Estimates for ideal, clean interfaces

Hf2Te(001) (C2/m) on a ZrS2(0001) (P-3m1) substrate by ML-estimated r²SCAN+rVV10 (remark: this method failed a lab check: work of separation) => interfacial work of separation 0.8 J/m2
CoGe(001) (C2/m) on a LaNbO4(010) (C2/c) substrate by ML-estimated r²SCAN+rVV10 (remark: this method failed a lab check: work of separation) => interfacial work of separation 1.1 J/m2
MgTe(10-10) (P63mc) on a Tm2O2S(01-11) (P-3m1) substrate by ML-estimated r²SCAN+rVV10 => interfacial work of separation 0.6 J/m2
Pt3Si(11-1) (C2/m) on an As(0001) (R-3m) substrate by ML-estimated r²SCAN+rVV10 => interfacial work of separation 1.6 J/m2
Pb(100) (Fm-3m) on a Ni(100) (Fm-3m) substrate by ML-estimated r²SCAN+rVV10 => interfacial work of separation 2.7 J/m2
CdAs2O6(10-10) (P-31m) on an InSb(110) (F-43m) substrate by ML-estimated r²SCAN+rVV10 => interfacial work of separation 0.8 J/m2
Rh(110) (Fm-3m) on an Al(110) (Fm-3m) substrate by ML-estimated r²SCAN+rVV10 => interfacial work of separation 5.3 J/m2
P63mc Ru7B3(11-20) on P63/mmc Lu(0001) by ML-estimated r²SCAN+rVV10 => interfacial work of separation 4.9 J/m2
TiN(001)–LaOCl(001) interface by ML-estimated r²SCAN+rVV10 (remark: this method failed a lab check: a work of adhesion's change between two substrates) => interfacial work of separation 0.5 J/m2
Pm-3m TmIn3(111) on Pmmn Cu3Sn(100) by ML-estimated r²SCAN+rVV10 => interfacial work of separation 1.9 J/m2
Ni(111)–zinc blende-structured BN(110) interface by ML-estimated r²SCAN+rVV10 (remark: this method failed its lab check) => interfacial work of separation 2.1 J/m2
ScB12(111) (Fm-3m) on a WS2(0001) (P63/mmc) substrate by ML-estimated r²SCAN+rVV10 (remark: this method failed a lab check: work of separation) => interfacial work of separation 0.7 J/m2